Estimates, from a fitted model

# ML-estimated elastic stiffness c_12 [GPa]; ML-estimated mean atomic volume [Å^3]; ML-estimated maximum zone-centre phonon frequency [cm⁻¹]; ML-estimated bulk modulus [GPa]; ML-estimated shear modulus G [GPa]
Cs2NaSbF6: 19 19.25 481 28 14.6
Cs2MnTlSb2F15: 17 17.81 648 22 11.4
Al0.5Pt3.5 intermetallic: 220 14.75 249 270 74
EuSrYCuO5: 80 13.17 655 120 62
ordered Cs0.5K0.5Cl [Fm-3m, No. 225]: 7.5 35.3 144 17 8.3
In0.96Pb0.04 intermetallic [I4/mmm, No. 139]: 35 26.4 116 40 7.6
MnGaPd2 intermetallic [Fm-3m, No. 225]: 130 14.65 204 140 35.4
calcium magnesium niobium oxide Ca3MgNb2O9: 100 11.96 819 140 81